{"compound": "Sb2SeS2 (1 0 0) surface", "space_group": "I4mm, tetragonal", "method": "ML-r2SCAN+D4", "ionization energy [eV]": 5.09}
{"compound": "Pb(111) on CaCO3(10−14) (calcite structure)", "method": "ML-r2SCAN+rVV10 with HSE06 band edges", "electron Schottky barrier [eV]": 3.46}